Estimates, from a fitted model

# ML-estimated bandgap [eV]; ML-estimated enthalpy of formation [eV/atom]; ML-estimated mean atomic volume [Å³/atom]
Cr4RbSe8Sm: 0.70 -1.06 22.5
GeNa2Se4Sr: 2.7 -1.25 26.2
K2Mn0.05Sn2Hg2.95S8 (Aea2): 2.3 -0.64 27.1
NaO3Y: 4.4 -2.56 13.47
Cs2Cu3Si5O14: 3.2 -2.47 14.91
KInO2: 3.8 -1.87 14.34
CsInMo2O8: 4.1 -2.06 19.39
Mo0.69Si0.31S2: 1.9 -0.87 19.27
Al0.9In0.1N: 5.0 -1.47 10.90
Ca0.04Mg0.96O: 7.6 -3.12 9.51
AuBr2: 1.5 -0.17 29.2
In5SiSb3Se: 0.52 -0.19 30.7
orthorhombic CoS3W (#62): 0.8 -0.68 16.53
C2O2S2Zn: 3.4 -0.79 16.51
Cs2LiLuBr6: 6.1 -2.15 33.4
Cu0.98Rh0.02HgIr4O4N4: 0.9 -0.24 11.82